Output of a DFT surrogate for real and hypothetical materials (not first-principles results):

a-Sb$_{11}$Si$_{8}$As$_{67}$Te$_{14}$ was studied in ML-r2SCAN+D3 (remark: a learned potential made the glass), where its form. energy equals 0.06 eV per atom.

Within ML-r²SCAN, amorphous S79Sr21 oxynitride with 17% N (remark: a learned potential made the glass) is found to have a form. energy of -2.06 eV per atom.

amorphous 69.3MgO-21.6Al$_{2}$O$_{3}$-9.2Ta$_{2}$O$_{5}$ (mol%) was studied in ML-r²SCAN (remark: a learned potential made the glass), where its form. energy equals -2.97 eV per atom.

Within ML-r2SCAN+D3, a-Ge$_{17}$Sb$_{4}$Se$_{79}$ (remark: a learned potential made the glass) is found to have a form. energy of -0.08 eV per atom.

Within ML-r²SCAN, amorphous 44.4Ta$_{2}$O$_{5}$-40.7La$_{2}$O$_{3}$-14.8TiO$_{2}$ (mol%) (remark: a learned potential made the glass) is found to have a form. energy of -3.25 eV per atom.

Within ML-r²SCAN, amorphous Si50Y41Al9 oxynitride with 30% N (remark: a learned potential made the glass) is found to have a form. energy of -2.71 eV per atom.

amorphous Se57Ta40Al3 oxynitride with 31% N was studied in ML-r²SCAN (remark: a learned potential made the glass), where its form. energy equals -1.75 eV per atom.

a-Ge$_{61}$As$_{13}$Se$_{20}$Te$_{6}$ was studied in ML-r2SCAN+D3 (remark: a learned potential made the glass), where its form. energy equals -0.01 eV per atom.

Within ML-r²SCAN, amorphous La60Al25Si15 oxide (remark: a learned potential made the glass) is found to have a form. energy of -3.46 eV per atom.

Within ML-r²SCAN, amorphous 52Y$_{2}$O$_{3}$-42.5SiO$_{2}$-5.5La$_{2}$O$_{3}$ (mol%) (remark: a learned potential made the glass) is found to have a form. energy of -3.47 eV per atom.

amorphous 83.7SiO$_{2}$-16.3La$_{2}$O$_{3}$ (mol%) was studied in ML-r²SCAN (remark: a learned potential made the glass), where its form. energy equals -3.14 eV per atom.

Within ML-r²SCAN, amorphous 66.7SiO$_{2}$-19.3La$_{2}$O$_{3}$-14Al$_{2}$O$_{3}$ (mol%) (remark: a learned potential made the glass) is found to have a form. energy of -3.22 eV per atom.

amorphous 57.1SiO$_{2}$-23.6La$_{2}$O$_{3}$-19.3Y$_{2}$O$_{3}$ (mol%) was studied in ML-r²SCAN (remark: a learned potential made the glass), where its form. energy equals -3.46 eV per atom.

Within ML-r²SCAN, amorphous 68.4SiO$_{2}$-16.4La$_{2}$O$_{3}$-15.1Al$_{2}$O$_{3}$ (mol%) (remark: a learned potential made the glass) is found to have a form. energy of -3.19 eV per atom.

Within ML-r²SCAN, amorphous 64.9SiO$_{2}$-18.9La$_{2}$O$_{3}$-16.2Al$_{2}$O$_{3}$ (mol%) (remark: a learned potential made the glass) is found to have a form. energy of -3.22 eV per atom.

a-Si$_{0.7}$Al$_{0.3}$O$_{1.084}$N$_{0.51}$ was studied in ML-r²SCAN (remark: a learned potential made the glass), where its form. energy equals -2.28 eV per atom.

amorphous Ge31Si4Te55Se10 was studied in ML-r2SCAN+D3 (remark: a learned potential made the glass), where its form. energy equals 0.02 eV per atom.

Within ML-r²SCAN, amorphous 93TeO$_{2}$-7Al$_{2}$O$_{3}$ (mol%) (remark: a learned potential made the glass) is found to have a form. energy of -1.63 eV per atom.

amorphous Ge32Sb11Se45As12 was studied in ML-r2SCAN+D3 (remark: a learned potential made the glass), where its form. energy equals -0.09 eV per atom.

Within ML-r²SCAN, a-Al$_{0.67}$Si$_{0.33}$O$_{1.473}$N$_{0.128}$ (remark: a learned potential made the glass) is found to have a form. energy of -2.87 eV per atom.

a-Al$_{0.48}$Si$_{0.39}$Ta$_{0.13}$O$_{1.467}$N$_{0.239}$ was studied in ML-r²SCAN (remark: a learned potential made the glass), where its form. energy equals -2.70 eV per atom.

Within ML-r²SCAN, a-Si$_{0.63}$Y$_{0.26}$Sc$_{0.11}$O$_{1.253}$N$_{0.374}$ (remark: a learned potential made the glass) is found to have a form. energy of -2.76 eV per atom.

Within ML-r²SCAN, amorphous Sc47Y28Si25 oxide (remark: a learned potential made the glass) is found to have a form. energy of -3.47 eV per atom.

Within ML-r2SCAN+D3, amorphous As26Si39Se35 (remark: a learned potential made the glass) is found to have a form. energy of -0.17 eV per atom.

Within ML-r2SCAN+D3, a-As$_{21}$Sb$_{9}$Si$_{8}$S$_{62}$ (remark: a learned potential made the glass) is found to have a form. energy of -0.24 eV per atom.

Within ML-r2SCAN+D3, a-Sb$_{22}$As$_{13}$Te$_{65}$ (remark: a learned potential made the glass) is found to have a form. energy of 0.05 eV per atom.

Within ML-r2SCAN+D3, amorphous Ge25Te28Se47 (remark: a learned potential made the glass) is found to have a form. energy of -0.08 eV per atom.

a-Ge$_{37}$Si$_{17}$Te$_{33}$S$_{13}$ was studied in ML-r2SCAN+D3 (remark: a learned potential made the glass), where its form. energy equals 0.01 eV per atom.

Within ML-r2SCAN+D3, a-Si$_{8}$Ga$_{15}$Sb$_{4}$Se$_{73}$ (remark: a learned potential made the glass) is found to have a form. energy of -0.29 eV per atom.

a-Si$_{24}$Se$_{56}$Te$_{20}$ was studied in ML-r2SCAN+D3 (remark: a learned potential made the glass), where its form. energy equals -0.24 eV per atom.

Within ML-r²SCAN, amorphous 33.3La$_{2}$O$_{3}$-34.7SrO-32SiO$_{2}$ (mol%) (remark: a learned potential made the glass) is found to have a form. energy of -3.40 eV per atom.

Within ML-r²SCAN, amorphous Si92Sc8 oxynitride with 35% N (remark: a learned potential made the glass) is found to have a form. energy of -2.21 eV per atom.